Estimated by a model fitted to DFT

HfZrO4 in Pc, C_Hf-Lu_Zr complex, an ordered alloy
functional: estimated HSE06
energy released by the reaction C_Hf(0) + Lu_Zr(-1) → C_Hf–Lu_Zr(-1): 0.48 eV

cubic BN, Ti on B's site next to a vacancy of B
functional: surrogate HSE06
binding energy with the Fermi level at mid-gap: 3.06 eV

wurtzite GaN in P63mc, Sn on Ga's site next to interstitial vanadium (V, which isn't a vacancy)
functional: estimated HSE06
pairing energy (positive if bound) for neutral defects: 0.37 eV

alpha-quartz SiO2 in P3221, N_O substitutional defect directly beside Li at a site normally held by Si
functional: surrogate HSE06
binding energy with pair and constituents neutral: 3.64 eV

wurtzite AlN, Mn_Al-Sb_Al pair
functional: ML-predicted HSE06
energy released by the reaction Mn_Al(-1) + Sb_Al(+1) → Mn_Al–Sb_Al(0): 0.84 eV

m-HfO2, extra, interstitial oxygen atom beside a Mg_Hf substitution
functional: estimated HSE06
binding energy (attraction positive) for Mg_Hf(0) + O_i(+1) → Mg_Hf–O_i(+1): 1.33 eV

α-Al2O3, P on O's site next to Y on Al's site
functional: ML-predicted HSE06
fixed-charge binding energy for P_O(-1) + Y_Al(0) → P_O–Y_Al(-1): 0.09 eV